Machine-learning estimates, not calculations

Formula	Method	Ideal work of separation (W_sep) [J/m2]
rhombohedral Ni₃Se₂(101̄1)/hexagonal Tm(0001) junction	estimated r2SCAN+rVV10	3.18